Estimated by a model fitted to DFT

| Crystal | Symmetry | Case | Functional | Remark | Result |
|---|---|---|---|---|---|
| theta-Al₂O₃ | - | chromium-hafnium pair (Crᵢ–Hf_Al) | surrogate HSE06 | shallow levels aren't counted | (+3/+2) level relative to the valence band maximum 1.95 eV |
| ferroelectric orthorhombic HfO₂ | - | nickel-lanthanum pair (NiHf–LaHf) | estimated HSE06 | shallow levels aren't counted | (-1/-3) level relative to the valence band maximum 1.91 eV |
| Si | - | nickel–vacancy pair (VSi–NiSi) | ML-HSE06 | shallow levels aren't counted | (0/-1) level relative to the valence band maximum 0.66 eV |
| rutile TiO2 | - | K on Ti's site next to interstitial Fe | ML-predicted HSE06 | shallow levels aren't counted | (+3/+2) level relative to the valence band maximum 0.44 eV |
| wurtzite GaN | P63mc | Al on Ga's site next to interstitial Fe | ML-estimated HSE06 | shallow levels aren't counted | (+1/0) level relative to the valence band maximum 2.65 eV |
| m-ZrO₂ | - | cobalt-hafnium pair (Coᵢ–Hf_Zr) | ML-estimated HSE06 | shallow levels aren't counted | (+1/0) level relative to the valence band maximum 3.94 eV |
| α-quartz GeO₂ | P3₁21, no. 152 | carbon-beryllium pair (CGe–BeGe) | ML-predicted HSE06 | shallow levels aren't counted | (+2/+1) level relative to the valence band maximum 0.16 eV |